These calculated values have been blurred a little, so none is exact

crystal, symmetry, system, functional, remark, result
bulk 2H-WSe2, -, P occupying one Se site and the N-on-Se substitution side by side, approximate HSE06, -, binding energy for N_Se(0) + P_Se(0) → N_Se–P_Se(0) 0.17 eV
monoclinic HfO2, -, In on Hf's site next to La on Hf's site, approximate HSE06, the host may rearrange around In_Hf–La_Hf(+2); the host may rearrange around In_Hf(+1); the host may rearrange around La_Hf(+1), binding energy associated with In_Hf(+1) + La_Hf(+1) → In_Hf–La_Hf(+2) 1.05 eV
HfZrO4, Pc, "Mg_Hf-Ti_Hf pair, an ordered alloy", approximate HSE06, the host may rearrange around Mg_Hf–Ti_Hf(+1); the host may rearrange around Mg_Hf(+1); a lower state of Mg_Hf(+1) may be missing, pair binding energy (Mg_Hf(+1) + Ti_Hf(0) → Mg_Hf–Ti_Hf(+1)) 0.41 eV
BN, F-43m, single B vacancy and C substituting for N on neighbouring sites, approximate HSE06, C_N–v_B(-3) may not be converged; C_N–v_B can rearrange into a lower defect, binding energy for C_N(-1) + v_B(-2) → C_N–v_B(-3) -0.71 eV